Estimates for ideal, clean interfaces

Task: estimate the ML-predicted r²SCAN+rVV10 result for hexagonal TaB$_2$ (10$\bar{1}$2) grown on AlB2-type YbSi$_2$ (11$\bar{2}$0).
Answer: ideal work of separation (W$_{sep}$) 2.79 J m⁻²

Q: What does ML-predicted r²SCAN+rVV10 give for hexagonal Pt$_2$B (0001) grown on C15 HfMo$_2$ (110)?
A: The ideal work of separation (W$_{sep}$) is 4.85 J m⁻².

Task: estimate the ML-predicted r²SCAN+rVV10 result for cubic TbHg (100) grown on cubic YB$_{12}$ (110).
Answer: ideal work of separation (W$_{sep}$) 3.72 J m⁻²

Task: estimate the ML-predicted r²SCAN+rVV10 result for hexagonal Ru (10$\bar{1}$1) grown on monoclinic Al$_2$Ge$_2$O$_7$ (11$\bar{1}$) (remark: this method failed a lab check: work of separation).
Answer: ideal work of separation (W$_{sep}$) 1.27 J m⁻²

Q: What does ML-predicted r²SCAN+rVV10 give for rhombohedral Al$_2$O$_3$ (01$\bar{1}$2) grown on hexagonal BeO (10$\bar{1}$0)?
A: The ideal work of separation (W$_{sep}$) is 1.18 J m⁻².

Task: estimate the ML-predicted r²SCAN+rVV10 result for Ca(001) on OsO2(110) (rutile structure) (remark: this method has passed no lab check, and failed one on pairs that react).
Answer: separation work 3.31 J m⁻²

Q: What does ML-predicted r²SCAN+rVV10 give for Pm-3m ErMg(100) on Fddd Sc2Se3(001) (remark: this method failed a lab check: work of separation)?
A: The ideal work of separation (W$_{sep}$) is 2.02 J m⁻².

Task: estimate the ML-predicted r²SCAN+rVV10 result for Ca(001) on CeO2(110) (fluorite structure) (remark: this method failed a lab check: a work of adhesion's change between two substrates).
Answer: separation work 2.2 J m⁻²

Q: What does ML-predicted r²SCAN+rVV10 give for TiO$_2$ (100) [P4$_2$/mnm] grown on tetragonal MnF$_2$ (100)?
A: The ideal work of separation (W$_{sep}$) is 0.87 J m⁻².

Q: What does ML-predicted r²SCAN+rVV10 give for tetragonal CuAl$_2$ (101) grown on tetragonal SmSF (001) (remark: this method failed a lab check: work of separation)?
A: The ideal work of separation (W$_{sep}$) is 1.04 J m⁻².

Task: estimate the ML-predicted r²SCAN+rVV10 result for B2 ErMg (100) grown on cubic NiMnSb (111).
Answer: ideal work of separation (W$_{sep}$) 2.72 J m⁻²

Task: estimate the ML-predicted r²SCAN+rVV10 result for rhombohedral Ti$_2$O$_3$ (11$\bar{2}$0) grown on hexagonal Co (0001).
Answer: ideal work of separation (W$_{sep}$) 2.6 J m⁻²

Task: estimate the ML-predicted r²SCAN+rVV10 result for orthorhombic BiInO$_3$ (100) grown on cubic AlAs (110).
Answer: ideal work of separation (W$_{sep}$) 1.85 J m⁻²

Task: estimate the ML-predicted r²SCAN+rVV10 result for β-PbF$_2$ (111) grown on scheelite-type CaZnF$_4$ (112).
Answer: ideal work of separation (W$_{sep}$) 0.67 J m⁻²

Q: What does ML-predicted r²SCAN+rVV10 give for hexagonal NbSi$_2$ (10$\bar{1}$0) grown on fcc Ni (100)?
A: The ideal work of separation (W$_{sep}$) is 4.5 J m⁻².

Task: estimate the ML-predicted r²SCAN+rVV10 result for Pm-3m Cu3Au(100) on I-4 ZnGa2S4(100) (remark: this method failed a lab check: work of separation).
Answer: ideal work of separation (W$_{sep}$) 1.54 J m⁻²

Task: estimate the ML-predicted r²SCAN+rVV10 result for zircon-type GdVO$_4$ (100) grown on cubic BeSe (111)A.
Answer: ideal work of separation (W$_{sep}$) 1.23 J m⁻²

Q: What does ML-predicted r²SCAN+rVV10 give for wurtz-stannite Cu$_2$ZnSiS$_4$ (010) grown on trigonal La$_2$O$_2$Se (0001)?
A: The ideal work of separation (W$_{sep}$) is 0.58 J m⁻².

Task: estimate the ML-predicted r²SCAN+rVV10 result for cubic VH$_2$ (110) grown on cubic HfO$_2$ (111) (remark: this method failed a lab check: work of separation).
Answer: ideal work of separation (W$_{sep}$) 1.69 J m⁻²

Q: What does ML-predicted r²SCAN+rVV10 give for Pm-3m ScF3(110) with a R-3 BaSnF6(01-12) overlayer?
A: The ideal work of separation (W$_{sep}$) is 0.9 J m⁻².

Q: What does ML-predicted r²SCAN+rVV10 give for stannite Cu$_2$CdGeTe$_4$ (001) grown on zinc-blende ZnTe (100)?
A: The ideal work of separation (W$_{sep}$) is 0.71 J m⁻².

Q: What does ML-predicted r²SCAN+rVV10 give for trigonal Er$_2$O$_2$Se (0001) grown on trigonal HfS$_2$ (0001)?
A: The ideal work of separation (W$_{sep}$) is 0.48 J m⁻².

Task: estimate the ML-predicted r²SCAN+rVV10 result for rhombohedral PtTe (0001) grown on tetragonal BaCu$_2$O$_2$ (100) (remark: this method failed a lab check: work of separation).
Answer: ideal work of separation (W$_{sep}$) 0.73 J m⁻²

Task: estimate the ML-predicted r²SCAN+rVV10 result for B2 TiTc (100) grown on bcc W (111).
Answer: ideal work of separation (W$_{sep}$) 5.85 J m⁻²

Task: estimate the ML-predicted r²SCAN+rVV10 result for η′-Cu$_6$Sn$_5$ (001) grown on zinc-blende AlSb (110) (remark: this method failed a lab check: work of separation).
Answer: ideal work of separation (W$_{sep}$) 1.23 J m⁻²

Task: estimate the ML-predicted r²SCAN+rVV10 result for Cmcm TiSi2(010) on P4/nmm CuMnAs(001).
Answer: ideal work of separation (W$_{sep}$) 3.15 J m⁻²

Task: estimate the ML-predicted r²SCAN+rVV10 result for fcc Al (111) grown on tetragonal Zr$_2$Ni (110).
Answer: ideal work of separation (W$_{sep}$) 3.22 J m⁻²

Task: estimate the ML-predicted r²SCAN+rVV10 result for tetragonal SrGa$_4$ (112) grown on cubic LaPd$_3$ (110).
Answer: ideal work of separation (W$_{sep}$) 2.64 J m⁻²

Task: estimate the ML-predicted r²SCAN+rVV10 result for I-42m Cu2ZnGeS4(001) with a P-3m1 Hf2N2S(0001) overlayer.
Answer: ideal work of separation (W$_{sep}$) 0.79 J m⁻²

Task: estimate the ML-predicted r²SCAN+rVV10 result for bcc W (111) grown on cubic FeRh (110).
Answer: ideal work of separation (W$_{sep}$) 4.75 J m⁻²

Q: What does ML-predicted r²SCAN+rVV10 give for Pm-3m YMg(110) on Fd-3m NdPt2(100)?
A: The ideal work of separation (W$_{sep}$) is 3.05 J m⁻².

Task: estimate the ML-predicted r²SCAN+rVV10 result for R-3m CuRhO2(01-12) on P42/ncm AuBr(001).
Answer: ideal work of separation (W$_{sep}$) 0.47 J m⁻²